Within ML-r²SCAN with hybrid band edges, amorphous Al0.6Ti0.4O1.7 on 4H-SiC (remark: a learned potential made the glass; this method failed a lab check) is found to have a band offset CBM(insulator) − CBM(semiconductor) of 0.1 eV.